ML-r2SCANh gives AlSbO<sub>4</sub> (aluminum antimonate) (P3<sub>1</sub>21) (remark: without LO-TO splitting) a top zone-centre optical mode of 973 1/cm.
ML-r²SCAN gives a (100) slab of SrLaSn<sub>6</sub> (P4/mmm) an electron work function of 3.81 eV.
ML-r²SCAN gives Ba on AlN(000-1) a specific interfacial energy of 1.53 J/m2.
ML-r²SCAN gives W in the Ta matrix (T = 450 K) a grain boundary segregation free energy of -0.16 eV.
ML-r2SCAN+U predicts that Ni<sub>4</sub>GeO<sub>6</sub> (C2/m) has a modulus of elasticity in shear of 95 GPa.
ML-RPBE predicts that a (010) slab of DyMoO<sub>4</sub>Br (P-1) has a RPBE ΔE<sub>ads</sub>(*O) of 2.73 eV.
ML-r2SCAN+rVV10 predicts that amorphous Si-Zn-O-N (cation ratio Si:Zn = 83:17, N/(N+O) = 0.16) (remark: a learned potential made the glass) has a mass density (ρ) of 2.72 g/cm3.
ML-HSE06 with spin-orbit coupling where it matters, averaged at 300 K, over all directions gives Ag<sub>2</sub>GaAlSe<sub>4</sub> (I-4) a direction-averaged hole mass from HSE06 of 0.83 m_0.